# Predictions of a model fitted to DFT for real and hypothetical materials (not first-principles results)

With ML-r²SCAN, we obtain for Mg$_2$BeB$_5$(0001) (#166) an E$_{ads}$(O) from r2SCAN of -1.85 eV.